Estimates, from a fitted model

Table. ML-estimated bulk modulus [GPa].
Re7Y3 (P63mc) 208
FeMoHf 180
Fe5Yb3O12 155
EuSi6Ge3Pt4Au6 134
CoCaF5 47.4
BiZnSe 35.5
NaP3 18.6
FeV2Al2NbO12 117
Mo3Zn3N 206
Nd2BaLu2O7 134
MnSr4TeO8 118
Fe0.09Re0.91 (P63/mmc) 366
TlZn 42.7
Al2Mo15Sr19 35.1
Fe0.79Mn0.21 139
Y22Ge8Si15 92
Mo2FeTl3O12 91
Ag2Hf3Si3 142
CdC2O2 61
FeSb2Te4 27.9
AlNiCrCo 180
Ce7Si3 40.4
Fe4Sb2O9 160
Zr2Fe2S7 (Fm-3m) 60